CoSi2(111)/BiOI monolayer contact by ML-r2SCAN+rVV10 with HSE06 band edges (remark: this method failed a lab check) → Schottky barrier Φn 0.06 eV
WCaB4 (No. 65), (010) facet by ML-r2SCAN → E_vac − EF 2.77 eV